Learned estimates of DFT results (not calculations).

HgC3NH4I2 in P-1; ML-r²SCAN+rVV10; vibrational Helmholtz free energy at 298 K 126 meV per atom
Ca2 O8 V3 in C2/m; ML-r²SCAN+U; vibrational Helmholtz free energy at 298 K 47 meV per atom
Ca6 In1 O8 in Fm-3m; ML-DFT (r2SCAN); vibrational Helmholtz free energy at 298 K 25 meV per atom
Sc2 Se4 Sr1 in I-42d; ML-r²SCAN+rVV10; vibrational Helmholtz free energy at 298 K -32 meV per atom
Ba2 F6 Sr1 in Cmce; ML-DFT (r2SCAN); vibrational Helmholtz free energy at 298 K -12 meV per atom
Li1 Nd1 S2 in R-3m; ML-r²SCAN+rVV10; vibrational Helmholtz free energy at 298 K -15 meV per atom
ordered BaZn<sub>0.5</sub>Mg<sub>0.5</sub>Te<sub>2</sub> in P2/m; ML-r²SCAN+rVV10; vibrational Helmholtz free energy at 298 K -68 meV per atom
Co3 Fe1 Mg2 S8 in R-3m; ML-DFT (r2SCAN); vibrational Helmholtz free energy at 298 K 17 meV per atom
Mn2 O9 Ta2 W1 in P-1; ML-DFT (r2SCAN); vibrational Helmholtz free energy at 298 K 37 meV per atom
B2 Cu2 I2 O3 in P321; ML-DFT (r2SCAN); vibrational Helmholtz free energy at 298 K 34 meV per atom
Bi1 La1 Se6 Sr2 in P2<sub>1</sub>/c; ML-DFT (r2SCAN); vibrational Helmholtz free energy at 298 K -55 meV per atom
F48 Ga8 Lu1 V7 in P2<sub>1</sub>2<sub>1</sub>2<sub>1</sub>; ML-r²SCAN+U; vibrational Helmholtz free energy at 298 K 26 meV per atom
Zn2Cu3O5 in Immm; ML-DFT (r2SCAN); vibrational Helmholtz free energy at 298 K 24 meV per atom
Pd2 Sc1 Sn1 Te4 in P-4m2; ML-DFT (r2SCAN); vibrational Helmholtz free energy at 298 K -55 meV per atom
ordered Ba<sub>0.5</sub>Sr<sub>1.5</sub>CuRuO<sub>6</sub> in P2<sub>1</sub>/c; ML-DFT (r2SCAN); vibrational Helmholtz free energy at 298 K 20 meV per atom
As2 Bi1 O8 Y1 in P4<sub>2</sub>/mcm; ML-DFT (r2SCAN); vibrational Helmholtz free energy at 298 K 39 meV per atom